Machine-learning estimates, not calculations

Formula, Space group, Case, Functional, Remark, Transition level for 0/-1 relative to the VBM [eV]
HfO2, Pca21, Lu on the Hf sublattice adjacent to the Co_i defect, ML-HSE06, shallow levels aren't counted, 4.53